Wherever a method is named below, the value is a machine-learned estimate of what it would give, not a calculation or measurement. Some random noise has been added.

For reference, the ML-HSE06 binding energy (separated minus paired, all defects neutral) for one Ti atom in an interstitial position directly beside one W atom in place of a host Al atom in rhombohedral LaAlO3 is 1.22 eV.
When a complex of one O atom in an interstitial position and the Sc_i defect at nearest-neighbour separation in diamond is treated with ML-HSE06, the pair binding energy (energy of the isolated neutral defects minus that of the neutral pair) is 5.42 eV.
The ML-HSE06 data give the defect-pair binding energy for substitutional Mn on the Hf site immediately neighbouring the Cu_i defect in HfSiO4 (remark: all defects neutral) as 6.2 eV.
For LaAlO3 (R-3c) with Zr at a site normally held by La sitting right next to the O monovacancy (remark: all defects neutral), the pairwise binding energy at the ML-HSE06 level of theory is -0.27 eV.
Note that the ML-HSE06 defect-defect binding energy for the first-neighbour pair formed by substitutional C on the Mo site and C on the Te sublattice in monolayer MoTe2 (remark: all defects neutral) is 1.28 eV.
Entry for fluorite CeO2 containing the Se-on-O substitution and the C_O substitutional defect as nearest neighbours: ML-HSE06 binding energy (neutral pair relative to its separate neutral parts, positive if bound) = 0.97 eV.
The binding energy that ML-HSE06 assigns to Bi on the S sublattice as a nearest neighbour of the Nb_Mo substitutional defect in monolayer MoS2 (remark: all defects neutral) is 0.41 eV.
Turning to the Co-on-W substitution adjacent to Sc at an interstitial site in bulk 2H-WSe2, the ML-HSE06 binding energy (drop in energy from two distant neutral defects to one neutral pair) amounts to about 1.6 eV.
The ML-HSE06 data give the binding energy (cost of moving the two defects far apart, all species neutral) for Li at an interstitial site and a single Li interstitial on neighbouring sites in CdTe (F-43m) as about 0.54 eV.
